Machine-learning estimates, not calculations

ML-r2SCAN+rVV10 predicts that a Ti2AlN(0001) [P6_3/mmc]/Th(110) [Fm-3m] junction has a work per unit area to separate the interface into two free surfaces of 3 J/m2. ML-r2SCAN+rVV10 predicts that a PdSb2(111) [Pa-3]/ZrNi3(0001) [P6_3/mmc] junction has a work per unit area to separate the interface into two free surfaces of 3 J/m2. ML-r2SCAN+rVV10 predicts that a LiC(011) [Immm]/PbS(110) [Fm-3m] junction has a work per unit area to separate the interface into two free surfaces of 0.5 J/m2. ML-r2SCAN+rVV10 predicts that a V3Sb(110) [Pm-3n]/CaWO4(112) [I4_1/a] junction (remark: this method failed a lab check: work of separation) has a work per unit area to separate the interface into two free surfaces of 2.3 J/m2. ML-r2SCAN+rVV10 predicts that a HoHg(100) [Pm-3m]/NiGe(001) [Pnma] junction has a work per unit area to separate the interface into two free surfaces of 3.2 J/m2. ML-r2SCAN+rVV10 gives a NbGe2(10-10) [P6_222]/SmRh(110) [Pm-3m] junction a work per unit area to separate the interface into two free surfaces of 3 J/m2. ML-r2SCAN+rVV10 predicts that a MgAu(111) [Pm-3m]/MgGeP2(110) [I-42d] junction (remark: this method failed a lab check: work of separation) has a work per unit area to separate the interface into two free surfaces of 1.4 J/m2. ML-r2SCAN+rVV10 gives a HfW2(110) [Fd-3m]/ZrMo2(110) [Fd-3m] junction a work per unit area to separate the interface into two free surfaces of 6.9 J/m2. ML-r2SCAN+rVV10 gives a NbSe2(0001) [P6_3/mmc]/Co2MnSn(100) [Fm-3m] junction a work per unit area to separate the interface into two free surfaces of 2.1 J/m2. ML-r2SCAN+rVV10 gives a TbMg(110) [Pm-3m]/PbS(110) [Fm-3m] junction (remark: this method failed a lab check: work of separation) a work per unit area to separate the interface into two free surfaces of 1.9 J/m2. ML-r2SCAN+rVV10 predicts that a TaAs(103) [I4_1md]/TmIn3(100) [Pm-3m] junction has a work per unit area to separate the interface into two free surfaces of 1.8 J/m2. ML-r2SCAN+rVV10 predicts that an Y5Ge3(10-10) [P6_3/mcm]/InTe(100) [Fm-3m] junction has a work per unit area to separate the interface into two free surfaces of 1.8 J/m2. ML-r2SCAN+rVV10 gives a Ta2C(0001) [P-3m1]/TiGe2(111) [Fddd] junction a work per unit area to separate the interface into two free surfaces of 3.8 J/m2. ML-r2SCAN+rVV10 gives a SrSnO3(010) [Pnma]/LaCuOS(102) [P4/nmm] junction a work per unit area to separate the interface into two free surfaces of 1.5 J/m2. ML-r2SCAN+rVV10 gives a NbSe2(0001) [P6_3/mmc]/KYS2(10-14) [R-3m] junction (remark: this method failed a lab check: work of separation) a work per unit area to separate the interface into two free surfaces of 0.4 J/m2. ML-r2SCAN+rVV10 gives a CaSe(100) [Fm-3m]/AlAs(110) [F-43m] junction a work per unit area to separate the interface into two free surfaces of 0.3 J/m2. ML-r2SCAN+rVV10 gives a Bi2Ru2O7(111) [Fd-3m]/Co2FeAl(111) [Fm-3m] junction a work per unit area to separate the interface into two free surfaces of 2.6 J/m2. ML-r2SCAN+rVV10 predicts that P63/mmc Zn(0001) on R-3c Ni3C(10-14) has a work per unit area to separate the interface into two free surfaces of 3.7 J/m2. ML-r2SCAN+rVV10 gives P-3m1 Ta2C(0001) on Pm-3m Cu3Au(100) a work per unit area to separate the interface into two free surfaces of 4.7 J/m2. ML-r2SCAN+rVV10 predicts that P42/mnm SnO2(101) on P-3m1 La2O3(01-11) has a work per unit area to separate the interface into two free surfaces of 1.6 J/m2. ML-r2SCAN+rVV10 gives I4/mcm Co2B(211) on Fm-3m CoSi2(110) a work per unit area to separate the interface into two free surfaces of 4.4 J/m2. ML-r2SCAN+rVV10 gives Cmcm YGe3(001) on C2/c CaAl4O7(110) (remark: this method failed a lab check: work of separation) a work per unit area to separate the interface into two free surfaces of 1.7 J/m2. ML-r2SCAN+rVV10 predicts that I4/m Ba2CaWO6(110) on Pbcm CaNb2O4(100) has a work per unit area to separate the interface into two free surfaces of 1.6 J/m2. ML-r2SCAN+rVV10 predicts that a ScPdSb(100) [F-43m]/BeO2H2(001) [P2_12_12_1] junction has a work per unit area to separate the interface into two free surfaces of 1 J/m2. ML-r2SCAN+rVV10 gives a Ru(10-11) [P6_3/mmc]/LiTaO3(11-20) [R3c] junction (remark: this method failed a lab check: work of separation) a work per unit area to separate the interface into two free surfaces of 1.8 J/m2. ML-r2SCAN+rVV10 gives an YSi2(10-10) [P6/mmm]/SrN6(011) [Fddd] junction (remark: this method failed a lab check: work of separation) a work per unit area to separate the interface into two free surfaces of 0.4 J/m2. ML-r2SCAN+rVV10 gives Pm-3m Ni3Ge(110) on P-6m2 WC(11-20) a work per unit area to separate the interface into two free surfaces of 4.6 J/m2. ML-r2SCAN+rVV10 gives a LaMg(100) [Pm-3m]/Hf3Si2(100) [P4/mbm] junction a work per unit area to separate the interface into two free surfaces of 2.4 J/m2. ML-r2SCAN+rVV10 predicts that a ZnAl2Te4(100) [I-4]/AlAs(110) [F-43m] junction has a work per unit area to separate the interface into two free surfaces of 0.3 J/m2. ML-r2SCAN+rVV10 predicts that a Bi2Ru2O7(111) [Fd-3m]/Ga2S3(010) [Cc] junction (remark: this method failed a lab check: work of separation) has a work per unit area to separate the interface into two free surfaces of 0.9 J/m2. ML-r2SCAN+rVV10 predicts that a PtIn2(111) [Fm-3m]/FeNi3(111) [Pm-3m] junction has a work per unit area to separate the interface into two free surfaces of 2.4 J/m2. ML-r2SCAN+rVV10 predicts that a Na(110) [Im-3m]/AgBr(110) [Fm-3m] junction (remark: this method failed a lab check: work of separation) has a work per unit area to separate the interface into two free surfaces of 0.9 J/m2.